Na3TaF8 in I4/mmm by ML-HSE06 -> high-frequency dielectric constant ε_∞ 2.04
YCuSnB2S6 in P21 by ML-r²SCAN and r²SCAN+rVV10 -> high-frequency dielectric constant ε_∞ 6.78
Mn3OF5 in C2/m, No. 12 by ML-r²SCAN+U and HSE06 -> high-frequency dielectric constant ε_∞ 3.01
CaHCl in P4/nmm, No. 129 by ML-r2SCAN -> clamped-ion permittivity ε_∞ computed with the r2SCAN functional 3.47
MgCdO2 in Pmmn by ML-r2SCAN -> high-frequency dielectric constant ε_∞ 4.26
Cr2SiO5 in C2/c, No. 15 by ML-r2SCAN -> clamped-ion permittivity ε_∞ computed with the r2SCAN functional 4.64
GeAs2S5 in P21/c by ML-r²SCAN and r²SCAN+rVV10 -> high-frequency dielectric constant ε_∞ 5.77
Sr3Al3NbSi2Te14 in P321, No. 150 by ML-r2SCAN -> high-frequency dielectric constant ε_∞ 9.0
MgCdZn2Se4 in I-42m by ML-HSE06 -> high-frequency dielectric constant ε_∞ 5.56
ordered Zr1.75Hf0.25MoO12P2 in P1, No. 1 by ML-r2SCAN -> clamped-ion permittivity ε_∞ computed with the r2SCAN functional 3.07
Bi2TeS2 in R3m, No. 160 by ML-r²SCAN and r²SCAN+rVV10 -> high-frequency dielectric constant ε_∞ 15.2
Au3NbSe4 in P-43m, No. 215 by ML-r2SCAN -> high-frequency dielectric constant ε_∞ 7.93
InTeSe2 in P4_22_12, No. 94 by ML-r²SCAN and r²SCAN+rVV10 -> high-frequency dielectric constant ε_∞ 9.7
Na2PtS2 in Cmc2_1, No. 36 by ML-r2SCAN -> high-frequency dielectric constant ε_∞ 5.80
ordered RbSr0.5Ca0.5TaO4 in P2_1/m, No. 11 by ML-r2SCAN -> high-frequency dielectric constant ε_∞ 2.99
ordered Mg0.125Zn0.875O2 in R-3, No. 148 by ML-r2SCAN -> clamped-ion permittivity ε_∞ computed with the r2SCAN functional 3.99
Hf9Zn2N13Cl in R3, No. 146 by ML-r2SCAN -> high-frequency dielectric constant ε_∞ 7.52
Mg3WN4 in Pm by ML-r2SCAN -> high-frequency dielectric constant ε_∞ 4.81
LiTlIrO3 in P1 by ML-HSE06 -> high-frequency dielectric constant ε_∞ 7.17
Sr4TiN4 in P-1, No. 2 by ML-r2SCAN -> high-frequency dielectric constant ε_∞ 5.89
Sr3InAlO6 in R-3c by ML-HSE06 -> high-frequency dielectric constant ε_∞ 3.52
FrNiP3O9 in R32, No. 155 by ML-HSE06 -> high-frequency dielectric constant ε_∞ 2.51
NaVAl2S6 in Pmc2_1, No. 26 by ML-HSE06, on the structure from r²SCAN+U -> high-frequency dielectric constant ε_∞ 5.66
Ba3CeMnS6 in R-3c by ML-r²SCAN and r²SCAN+rVV10 -> high-frequency dielectric constant ε_∞ 6.35